amorphous Si₀.₄₅Al₀.₃₄Sc₀.₂₁O₁.₇₂ was studied in ML-DFT-HSE06 (remark: a learned potential made the glass), where its estimated bandgap energy with band tails included equals 5.59 eV.

amorphous Te₀.₉Ti₀.₁O₂ was studied in ML-DFT-r2SCAN (remark: a learned potential made the glass), where its estimated bandgap energy with band tails included equals 2.27 eV.

amorphous silicon yttrium titanium oxynitride (Y/(Si+Y+Ti) = 0.25, Ti/(Si+Y+Ti) = 0.08, N/(N+O) = 0.11) was studied in ML-DFT-HSE06 (remark: a learned potential made the glass), where its estimated bandgap energy with band tails included equals 4.02 eV.

Within ML-r2SCAN+D3, amorphous Si13Ge12Te75 (remark: a learned potential made the glass) is found to have an estimated band gap excluding tail states of 1.04 eV.

Within ML-DFT-HSE06, amorphous As₀.₁₅Sb₀.₀₄Te₀.₅₃Se₀.₂₈ (remark: a learned potential made the glass) is found to have an estimated band gap excluding tail states of 1.38 eV.

Within ML-DFT-HSE06, amorphous Al₀.₇₆Si₀.₁₈Y₀.₀₆O₁.₅₉ (remark: a learned potential made the glass) is found to have an estimated bandgap energy with band tails included of 5.41 eV.

Within ML-DFT-HSE06, amorphous Si₀.₆₉Mg₀.₃₁O₁.₆₉ (remark: a learned potential made the glass) is found to have an estimated bandgap energy with band tails included of 5.53 eV.

Within ML-DFT-r2SCAN, amorphous silicon scandium oxynitride (Sc/(Si+Sc) = 0.13, N/(N+O) = 0.36) (remark: a learned potential made the glass) is found to have an estimated bandgap energy with band tails included of 3.17 eV.

amorphous Al₀.₆₈La₀.₃₂O₁.₅ was studied in ML-DFT-HSE06 (remark: a learned potential made the glass), where its estimated bandgap energy with band tails included equals 5.24 eV.

Within ML-r2SCAN+D3, amorphous Ge₀.₁₄As₀.₄₁S₀.₄₅ (remark: a learned potential made the glass) is found to have an estimated band gap excluding tail states of 1.83 eV.

Within ML-DFT-r2SCAN, amorphous Si₀.₈₉Ta₀.₁₁O₂.₀₆ (remark: a learned potential made the glass) is found to have an estimated bandgap energy with band tails included of 4.62 eV.

amorphous Ge₀.₂₃Sb₀.₀₈Te₀.₃₄S₀.₃₅ was studied in ML-DFT-HSE06 (remark: a learned potential made the glass), where its estimated band gap excluding tail states equals 1.78 eV.

Within ML-DFT-r2SCAN, amorphous Si50Y46Al4 oxynitride with 23% N (remark: a learned potential made the glass) is found to have an estimated bandgap energy with band tails included of 3.67 eV.

Within ML-r2SCAN+D3, amorphous Sb₀.₂₁Se₀.₁₉S₀.₆ (remark: a learned potential made the glass) is found to have an estimated band gap excluding tail states of 1.34 eV.

amorphous As19Sb7Te52Se22 was studied in ML-DFT-HSE06 (remark: a learned potential made the glass), where its estimated band gap excluding tail states equals 1.39 eV.

amorphous Ga₀.₀₇Si₀.₁₇As₀.₂₃Se₀.₅₃ was studied in ML-DFT-HSE06 (remark: a learned potential made the glass), where its estimated band gap excluding tail states equals 2.38 eV.

amorphous Ge₀.₂₅Si₀.₁₈Te₀.₂₃S₀.₃₄ was studied in ML-r2SCAN+D3 (remark: a learned potential made the glass), where its estimated band gap excluding tail states equals 1.61 eV.

Within ML-DFT-r2SCAN, amorphous Mg₀.₇₃Ta₀.₂₄Si₀.₀₃O₁.₃₉ (remark: a learned potential made the glass) is found to have an estimated bandgap energy with band tails included of 3.91 eV.

amorphous Sc42Al39Mg19 oxide was studied in ML-DFT-r2SCAN (remark: a learned potential made the glass), where its estimated bandgap energy with band tails included equals 4.04 eV.

Within ML-DFT-r2SCAN, amorphous silicon lanthanum oxynitride (La/(Si+La) = 0.15, N/(N+O) = 0.37) (remark: a learned potential made the glass) is found to have an estimated bandgap energy with band tails included of 3.31 eV.

Within ML-DFT-HSE06, amorphous Ge₀.₁₅As₀.₂₁Te₀.₁₈Se₀.₄₆ (remark: a learned potential made the glass) is found to have an estimated band gap excluding tail states of 1.95 eV.

Within ML-DFT-r2SCAN, amorphous silicon tantalum scandium oxynitride (Ta/(Si+Ta+Sc) = 0.29, Sc/(Si+Ta+Sc) = 0.1, N/(N+O) = 0.3) (remark: a learned potential made the glass) is found to have an estimated bandgap energy with band tails included of 2.65 eV.

amorphous Ge₀.₂₅Sb₀.₁₂S₀.₆₃ was studied in ML-r2SCAN+D3 (remark: a learned potential made the glass), where its estimated band gap excluding tail states equals 2.23 eV.

amorphous Si₀.₁₄As₀.₂₉Te₀.₅₇ was studied in ML-r2SCAN+D3 (remark: a learned potential made the glass), where its estimated band gap excluding tail states equals 1.14 eV.